A fitted model's guesses for possibly hypothetical materials (not calculations)

We ran ML-r2SCAN meta-GGA on the a-SiO2/tellurium oxide/a-HfO2 heterostructure (remark: a learned potential made the glass; this method failed a lab check; the HfO2 is largely crystalline) and found that its change in threshold voltage is -0.91 V. When RbTlMgF4 (I4mm) is calculated with ML-r2SCAN meta-GGA, the clamped-ion dielectric permittivity ε(∞) is 2.7. When bilayer K2CdTe2O6(H2O)2 is calculated with ML-r2SCAN+rVV10 (remark: this method failed a lab check), the ideal work of separation is 0.36 J m-2. When amorphous Ga84B16 oxide is calculated with ML-r2SCAN with HSE06's shift (remark: a learned potential made the glass; this method failed a lab check), the estimated optical band gap E_g from the Tauc plot is 3.7 eV. We ran ML-r2SCAN meta-GGA on C8H8I2NO2Rh (P-1) (at 300 K) and found that its k_L (no isotope scattering) is 1.5 W m-1 K-1. We ran ML-r2SCAN+rVV10 on GaSi2As2 (P2_1/c, #14) and found that its compression modulus is 51 GPa. When TmBiTe3 (R3m, #160) is calculated with ML-r2SCAN+U (remark: 4f levels left out), the estimated energy band gap is 1.3 eV. When one gallium and one copper atom with their lattice sites swapped in Y2Ga2CoCu3 (P4/mmm, #123) (charge: 0) is calculated with ML-r2SCAN meta-GGA, the close anti-site pair energy is 0.3 eV. When a tetragonal MoSi2(001)/cubic La2Hf2O7(110) junction is calculated with ML-r2SCAN+rVV10 (remark: this method failed a lab check), the work of separation W_sep is 1.0 J m-2. We ran ML-r2SCAN+rVV10 on glassy La0.54Hf0.26Al0.2O1.63 (remark: a learned potential made the glass) and found that its modulus of elasticity in tension is 98 GPa. When amorphous Si70Ti17B13 oxynitride with 12% N is calculated with ML-r2SCAN+rVV10 (remark: a learned potential made the glass), the modulus of elasticity in tension is 74 GPa. We ran ML-HSE06 hybrid DFT on Li2TcF6 (P-31m, #162) and found that its estimated energy band gap is 4.3 eV. We ran ML-r2SCAN meta-GGA on Nb3Lu deposited on a-ZrO2 (remark: a learned potential made the glass) and found that its rigid work of separation is 4.0 J m-2. When a Se vacancy defect in SrGeSe2 (Pmm2, #25) (in the growth that favours it most) is calculated with ML-r2SCAN with HSE06 band edges (remark: further charges may be stable), the ΔH_f (E_F = E_VBM + E_g/2) is 1.7 eV. We ran ML-r2SCAN meta-GGA on a neutral Al vacancy in ZnAl (Pnma) (Al-rich) and found that its E_form is 0.4 eV. When the (010) surface of LaNiGa2 (Cmcm) is calculated with ML-RPBE, the O adsorption energy (RPBE) is -1.7 eV. We ran ML-r2SCAN meta-GGA on PbY4N3 (P6_3/mmc, #194) and found that its ω_p is 3.5 eV. We ran ML-r2SCAN meta-GGA on crystalline Ru3Al deposited on a-Al2O3, with 4.5 interfacial O atoms per nm² (remark: a learned potential made the glass; this method failed a lab check) and found that its EWF is 5.0 eV. We ran ML-r2SCAN+U on La2Ti9V2Pt3O32 (P2/m, #10) and found that its compression modulus is 174 GPa. When Cl on F's site in Li3AlF6 (Pna21) is calculated with ML-HSE06 hybrid DFT (remark: further charges may be stable), the transition level ε(0/+1) measured from the VBM is 2.2 eV. We ran ML-RPBE on Hf4ScN4(010) surface (P1, #1) and found that its N adsorption energy (RPBE) is -3.0 eV. When glassy Hf0.74Ti0.16Lu0.1O1.95 is calculated with ML-r2SCAN meta-GGA (remark: a learned potential made the glass), the static dielectric constant is 20. When amorphous SiO2/HfO2 with an oxide layer of 75% Nb and 25% W is calculated with ML-r2SCAN meta-GGA (remark: a learned potential made the glass; this method failed a lab check; the HfO2 is largely crystalline), the change in threshold voltage is -0.23 V. When Ba2FeAsO6 (Fm-3m, #225) (at 300 K) is calculated with ML-r2SCAN+U, the k_L (no isotope scattering) is 7 W m-1 K-1. When Cs3CuU2S6 (C2/m, #12) is calculated with ML-r2SCAN+rVV10, the estimated energy band gap is 0.3 eV. When a bilayer of TiBr is calculated with ML-r2SCAN+rVV10 (remark: this method failed a lab check), the ideal work of separation is 0.25 J m-2. When the (001) surface of GeVO4 (I41md) (from the bulk band edges) is calculated with ML-HSE06 hybrid DFT, the E_vac − E_VBM is 7.5 eV. We ran ML-r2SCAN+rVV10 on NaTaO3(120) with a Ga(010) overlayer (remark: this method failed a lab check) and found that its work of separation W_sep is 0.7 J m-2. When the Al0.5Ga0.5As0.9375Sb0.0625/GaAs interface, strained to In0.625Al0.375As (001) is calculated with ML-HSE06+SOC (remark: this method failed a lab check), the barrier height for electrons going from Al0.5Ga0.5As0.9375Sb0.0625 to GaAs is -0.4 eV. We ran ML-r2SCAN+rVV10 on LiTe2AuSe2 (P2_12_12_1, #19) and found that its compression modulus is 24 GPa. We ran ML-r2SCAN meta-GGA on Nb12BPt2Rh (Pm-3, #200) and found that its heat of formation is -0.4 eV atom⁻¹. When neptunium tribromide (NpBr3) (R-3m, #166) is calculated with ML-r2SCAN meta-GGA, the estimated energy band gap is 1.7 eV.